ML-r²SCAN+rVV10 predicts that CaS3Te in #62 has a G of 18 GPa.

ML-r2SCAN meta-GGA gives MoPtAuZn in C2/c a ΔHf of -0.2 eV per atom.